# Properties predicted by machine learning for real and hypothetical materials (not calculations)

At the ML-r2SCAN+rVV10 shifted to the HSE06 gap level, Ag6InNa3S15SmTa3 [Cc] (remark: 4f levels left out) shows an estimated absorption threshold measured from the band-gap energy of 0.257 eV.
At the ML-r2SCAN shifted to the HSE06 gap level, YSnF7 [P21/m] shows an estimated absorption threshold measured from the band-gap energy of 0.292 eV.
According to ML-r2SCAN+U shifted to the HSE06 gap, CrHNaO10P3 [C2] has an estimated absorption threshold measured from the band-gap energy of 0.157 eV.
At the ML-r2SCAN+rVV10 shifted to the HSE06 gap level, ordered GeTe0.5S1.5 [I-4] shows an estimated absorption threshold measured from the band-gap energy of 0.271 eV.
According to ML-r2SCAN shifted to the HSE06 gap, Cs2LiO4Ta [P-3] has an estimated absorption threshold measured from the band-gap energy of 0.501 eV.
According to ML-r2SCAN+rVV10 shifted to the HSE06 gap, AlCu2Ga2Te6Zr [P2_1] has an estimated absorption threshold measured from the band-gap energy of 0.247 eV.
According to ML-r2SCAN shifted to the HSE06 gap, CuEuFTe [P4/nmm] has an estimated absorption threshold measured from the band-gap energy of 0.181 eV.
At the ML-r2SCAN+rVV10 shifted to the HSE06 gap level, Ac(NO3)3 [P2/c] shows an estimated absorption threshold measured from the band-gap energy of 0.181 eV.
According to ML-r2SCAN shifted to the HSE06 gap, AgSe2Tm [I4_1md] (remark: 4f levels left out) has an estimated absorption threshold measured from the band-gap energy of 1.204 eV.
At the ML-r2SCAN+rVV10 shifted to the HSE06 gap level, CaO38Pb21Se7Sr2 [Cmc2_1] shows an estimated absorption threshold measured from the band-gap energy of 0.306 eV.
At the ML-r2SCAN shifted to the HSE06 gap level, F8Fr2Mg3 [C2/m] shows an estimated absorption threshold measured from the band-gap energy of 0.241 eV.
According to ML-r2SCAN shifted to the HSE06 gap, SrO2 [Pnma] has an estimated absorption threshold measured from the band-gap energy of 0.322 eV.
According to ML-r2SCAN+rVV10 shifted to the HSE06 gap, Ca14Cu7Ga9Te31 [R-3m] has an estimated absorption threshold measured from the band-gap energy of 0.472 eV.
At the ML-r2SCAN shifted to the HSE06 gap level, Y2TiO5 [Pnma] shows an estimated absorption threshold measured from the band-gap energy of 0.155 eV.
At the ML-r2SCAN+U+rVV10 shifted to the HSE06 gap level, C4H8O8Ba [Aea2] shows an estimated absorption threshold measured from the band-gap energy of 0.185 eV.
According to ML-r2SCAN shifted to the HSE06 gap, IrO4Tl [C2/c] has an estimated absorption threshold measured from the band-gap energy of 0.106 eV.
At the ML-r2SCAN shifted to the HSE06 gap level, AgPaS4Zn [Imma] shows an estimated absorption threshold measured from the band-gap energy of 0.219 eV.
According to ML-r2SCAN+rVV10 shifted to the HSE06 gap, CsRb2LaBr6 [R3] has an estimated absorption threshold measured from the band-gap energy of 0.057 eV.
At the ML-r2SCAN shifted to the HSE06 gap + spin-orbit coupling level, BrCdCl [P3m1] shows an estimated absorption threshold measured from the band-gap energy of 0.148 eV.
At the ML-r2SCAN+U+rVV10 shifted to the HSE06 gap level, CoI4Rb2 [P2_1/m] shows an estimated absorption threshold measured from the band-gap energy of 0.072 eV.
According to ML-r2SCAN shifted to the HSE06 gap, O5PaSiTl [C2/c] has an estimated absorption threshold measured from the band-gap energy of 0.337 eV.
At the ML-r2SCAN shifted to the HSE06 gap level, Hf2O18Sn6Ti3Zr [P-1] shows an estimated absorption threshold measured from the band-gap energy of 0.317 eV.
According to ML-r2SCAN+rVV10 shifted to the HSE06 gap, H20N2Na11O2 [Pc] has an estimated absorption threshold measured from the band-gap energy of 0.224 eV.
At the ML-r2SCAN shifted to the HSE06 gap level, AgI3O9Pt [P-1] shows an estimated absorption threshold measured from the band-gap energy of 0.162 eV.
According to ML-r2SCAN+rVV10 shifted to the HSE06 gap, Br2SnY2 [R-3m] has an estimated absorption threshold measured from the band-gap energy of 0.604 eV.
According to ML-r2SCAN+rVV10 shifted to the HSE06 gap, PScSe4 [C2/m] has an estimated absorption threshold measured from the band-gap energy of 0.376 eV.
At the ML-r2SCAN shifted to the HSE06 gap level, O14P5Tb [P2_1/c] (remark: 4f levels left out) shows an estimated absorption threshold measured from the band-gap energy of 0.662 eV.
At the ML-r2SCAN shifted to the HSE06 gap level, Br2FHSr2 [P-4m2] shows an estimated absorption threshold measured from the band-gap energy of 0.374 eV.
According to ML-r2SCAN+rVV10 shifted to the HSE06 gap, Mg5N2S2 [C2/m] has an estimated absorption threshold measured from the band-gap energy of 0.141 eV.
According to ML-r2SCAN shifted to the HSE06 gap, AgMnPaS4 [Imma] has an estimated absorption threshold measured from the band-gap energy of 0.173 eV.
According to ML-r2SCAN shifted to the HSE06 gap, sodium metaperiodate [Pnma] has an estimated absorption threshold measured from the band-gap energy of 0.397 eV.
At the ML-r2SCAN+rVV10 shifted to the HSE06 gap level, elpasolite Cs2I6LaNa shows an estimated absorption threshold measured from the band-gap energy of 0.124 eV.